Surrogate-model predictions

At the estimated r2SCAN+rVV10 level, Mn5Si3-type Y5Si3(10-10)/tetragonal CuAl2(110) shows a work of separation per unit area of 2.5 J/m². According to estimated r2SCAN+rVV10, P63/mmc LiO(0001) on P63/mmc Sc2O2S(0001) has a work of separation per unit area of 0.79 J/m². According to estimated r2SCAN+rVV10, palmierite-type Ba3P2O8(0001)/tetragonal Ga2AsP(100) [zincblende (110)] has a work of separation per unit area of 0.34 J/m². At the estimated r2SCAN+rVV10 level, trigonal GeO2(10-10)/rhombohedral SnSb2Te4(0001) shows a work of separation per unit area of 0.59 J/m². At the estimated r2SCAN+rVV10 level, ZrC(001) (rock salt structure) with a TiN(001) overlayer (remark: this method has passed no lab check, and failed one on pairs that react) shows an interface separation energy of 1.44 J/m². At the estimated r2SCAN+rVV10 level, P4/mcc NbTe4(111) on Pmmn TaNi3(010) shows a work of separation per unit area of 3.14 J/m². At the estimated r2SCAN+rVV10 level, cubic ErNiSb(110)/γ-Sr2GeSe4(010) shows a work of separation per unit area of 1.13 J/m². At the estimated r2SCAN+rVV10 level, HfO2(001) (baddeleyite structure) with a Pd(111) overlayer (remark: this method failed a lab check: a work of adhesion's change between two substrates) shows an interface separation energy of 1.35 J/m². At the estimated r2SCAN+rVV10 level, Al3Sc(111) on Al2O3(01−12) (corundum structure) (remark: this method failed a lab check: a work of adhesion's change between two substrates) shows an interface separation energy of 1.28 J/m². At the estimated r2SCAN+rVV10 level, tetragonal VNi3(112)/hexagonal Sr(0001) shows a work of separation per unit area of 2.38 J/m². According to estimated r2SCAN+rVV10, tetragonal Hf3Si2(110)/cubic Rb2PbCl6(110) (remark: this method failed a lab check: work of separation) has a work of separation per unit area of 3.2 J/m². According to estimated r2SCAN+rVV10, ζ-Fe2N-type W2C(101)/body-centered cubic Na(110) has a work of separation per unit area of 1.56 J/m². At the estimated r2SCAN+rVV10 level, cubic AlAs(110)/orthorhombic LaAsTe(001) shows a work of separation per unit area of 0.6 J/m². According to estimated r2SCAN+rVV10, orthorhombic LaYO3(100)/orthorhombic SiSe2(110) has a work of separation per unit area of 0.32 J/m². According to estimated r2SCAN+rVV10, tetragonal CuAu(001)/orthorhombic Pd7Se4(010) has a work of separation per unit area of 3.01 J/m². At the estimated r2SCAN+rVV10 level, hexagonal NiSb(10-10)/tetragonal Tb2O2Te(102) (remark: this method failed a lab check: work of separation) shows a work of separation per unit area of 0.76 J/m². According to estimated r2SCAN+rVV10, cubic TmAu(110)/TaN(10-11) (P-62m) has a work of separation per unit area of 2.77 J/m². At the estimated r2SCAN+rVV10 level, cubic BaO(100)/stannite-type Cu2CdGeTe4(103) shows a work of separation per unit area of 0.45 J/m². At the estimated r2SCAN+rVV10 level, trigonal NiTe2(0001)/cubic LuPd(110) shows a work of separation per unit area of 1.97 J/m². At the estimated r2SCAN+rVV10 level, Pm-3m BaSnO3(110) on P43212 Cu2S(101) shows a work of separation per unit area of 1.06 J/m². At the estimated r2SCAN+rVV10 level, Re-terminated ReB2(0001) (rhenium diboride structure) with a La(001) overlayer (remark: this method has passed no lab check, and failed one on pairs that react) shows an interface separation energy of 2.94 J/m². According to estimated r2SCAN+rVV10, Pm-3m PrMg(100) on Pm-3m TaIr3(111) has a work of separation per unit area of 3.49 J/m². At the estimated r2SCAN+rVV10 level, cubic HfB12(100)/cementite-type Cr3C(011) shows a work of separation per unit area of 5.21 J/m². At the estimated r2SCAN+rVV10 level, ZrO2(110) (polar orthorhombic hafnia structure) with a Pt3Sn(111) overlayer (remark: this method failed a lab check: a work of adhesion's change between two substrates) shows an interface separation energy of 1.47 J/m². At the estimated r2SCAN+rVV10 level, hexagonal MoTe2(0001)/tetragonal YPO4(100) shows a work of separation per unit area of 0.38 J/m². At the estimated r2SCAN+rVV10 level, tetragonal TiAlN2(001) [rock salt (100)]/monoclinic Ni3Sn4(100) shows a work of separation per unit area of 2.52 J/m². According to estimated r2SCAN+rVV10, cubic RuAl(111)/cubic LiZn(111) has a work of separation per unit area of 3.9 J/m². At the estimated r2SCAN+rVV10 level, hexagonal AlN(0001)A/rhombohedral NiBr2(0001) shows a work of separation per unit area of 0.32 J/m². According to estimated r2SCAN+rVV10, Fm-3m ScS(100) on C2/m Hf2Te(001) has a work of separation per unit area of 1.08 J/m². According to estimated r2SCAN+rVV10, bct In(110)/face-centered cubic Au(111) has a work of separation per unit area of 1.81 J/m². According to estimated r2SCAN+rVV10, Pm-3n Mo3Si(100) on Fm-3m LaBi(100) has a work of separation per unit area of 2.32 J/m². At the estimated r2SCAN+rVV10 level, cubic ScSe(100)/tetragonal SnF4(001) (remark: this method failed a lab check: work of separation) shows a work of separation per unit area of 2.06 J/m².